Estimated by a model fitted to DFT

monoclinic HfO2, C at an O site next to Na at a Hf site; ML-predicted HSE06 (remark: shallow levels aren't counted); energy of the -3/-5 transition above the valence band top 4.23 eV